Calculated results with some random noise added

{"compound": "monoclinic HfO2", "space_group": "P21/c", "system": "interstitial N next to interstitial N", "method": "approximate HSE", "remark": "N_i–N_i(+6) may not be converged; N_i can rearrange into a lower defect", "binding energy (positive if they attract) (N_i(+3) + N_i(+3) → N_i–N_i(+6)) [eV]": -1.03}
{"compound": "cubic GaAs", "system": "O_As-V_As", "method": "approximate HSE", "remark": "the host may rearrange around O_As–v_As(0); O_As–v_As can rearrange into a lower defect; v_As can rearrange into a lower defect", "binding energy (positive if they attract) (O_As(+1) + v_As(-1) → O_As–v_As(0)) [eV]": 0.95}
{"compound": "BAs", "space_group": "F-43m", "system": "P_i diffusion, zinc-blende, charge state -1", "method": "approximate r²SCAN", "migration barrier (in all three dimensions) [eV]": 1.76}
{"compound": "α-quartz SiO2", "space_group": "P3221", "system": "Mg on Si's site next to a vacancy of O", "method": "approximate HSE", "binding energy (positive if they attract) (Mg_Si(-2) + v_O(0) → Mg_Si–v_O(-2)) [eV]": 0.2}